Sr6As2PSe (P21/c) by ML-r2SCAN+rVV10 → plasma frequency 0.8 eV
BaTmCuS3 (Cmcm), (110) surface by ML-DFT-r2SCAN (remark: 4f levels left out) → ionization energy 4.3 eV